Properties predicted by machine learning for known or invented materials:

When Li on K's site in K2CO3 (C2/c) (in the growth that favours it most) is calculated with ML-r²SCAN with HSE06 band edges (remark: further charges may be stable), the formation energy for E_F in the middle of the band gap is 0.34 eV.
We ran ML-r²SCAN, quasi-harmonic to first order on PaZn2FeAg10Pd8 (R-3m, No. 166) and found that its mean linear thermal expansion coefficient at 300 K from r2SCAN is 16.2 ppm/°C.
When P6/mmm HfB2(11-20) on P63mc GaN(11-20) is calculated with ML-r²SCAN+rVV10 with HSE06 band edges (remark: this method failed a lab check), the n-SBH is 0.62 eV.
When InP/GaAs0.1875Sb0.8125 on GaSb(001) is calculated with ML-HSE06 + SOC (remark: this method failed a lab check), the valence-band offset (InP minus GaAs0.1875Sb0.8125) is -0.77 eV.
We ran ML-r²SCAN+rVV10 on melt-quenched amorphous TiO2-HfO2-Nb2O5 (43.6 mol% HfO2 and 11.7 mol% Nb2O5, balance TiO2) (remark: a learned potential made the glass) and found that its ρ is 6.23 g/cm³.
We ran ML-r2SCAN meta-GGA on the (14-50) surface of Na2RuSbO6 (R-3) and found that its specific surface energy is 1.04 J m⁻².
We ran ML-r²SCAN+rVV10 with HSE06 band edges on F-43m InSb(100) on Cmc21 HfGeTe4(010) and found that its valence-band offset (InSb minus HfGeTe4) is 0.27 eV.
When ScGaIn2S6 (C2/c) is calculated with ML-r2SCAN meta-GGA, the CBM effective mass is 0.80 m0.